Estimates for ideal, clean interfaces

| formula | functional | work of separation [J/m²] |
|---|---|---|
| I-42d CuGaSe2(110) on P21/c Sr2B2O5(100) | ML-estimated r2SCAN+rVV10 | 0.56 |
| PdTe2 (0001)/MnPt (110) interface | ML-estimated r2SCAN+rVV10 | 1.92 |
| Pt6Si5 (001)/Y4C5 (100) interface | ML-estimated r2SCAN+rVV10 | 2.67 |
| NaLuS2 (10-14)/InSb (110) interface | ML-estimated r2SCAN+rVV10 | 0.3 |